Estimates for ideal, clean interfaces

Crystal; Theory; Ideal work of separation (W_sep) [J/m²]
P6_3/mmc Sr(10-11) on Pmmn Cu3Ge(001); ML-predicted r2SCAN+rVV10; 2